Surrogate-model predictions for known or invented materials (not first-principles results).

We ran ML-r2SCAN+rVV10 with HSE06 band edges on rock-salt NaH(100) deposited on rhombohedral Ca3V2O8(0001) and found that its valence-band edge of the film above that of the substrate is 1.85 eV.
We ran ML-PBEsol on tetragonal As2Ca3Fe2Mn2N6Nb2S (I4/mmm) and found that its bulk modulus K is 119 GPa.
When orthorhombic Bi2K2NaSc (Ibam) is calculated with ML-HSE06 with spin-orbit coupling, the predicted bandgap energy is 1.29 eV.
When a pair of Y_Zn and Zn_Y antisite defects in orthorhombic O5Y2Zn2 (Aea2) (charge: 0) is calculated with ML-r2SCAN, the formation energy of a close antisite pair is 1.04 eV.